Approximate values from a learned model for possibly hypothetical materials

With ML-HSE06 with spin–orbit coupling, we obtain for In0.375Ga0.625As0.8125Sb0.1875/In0.9375Ga0.0625As on InP(110) (remark: this method failed a lab check) a conduction-band edge of In₀.₉₃₇₅Ga₀.₀₆₂₅As above that of In₀.₃₇₅Ga₀.₆₂₅As₀.₈₁₂₅Sb₀.₁₈₇₅ of -0.18 eV. Calculations on amorphous Si37Zn32B31 oxide with ML-r2SCAN (remark: a learned potential made the glass) yield a static dielectric constant of 5.95.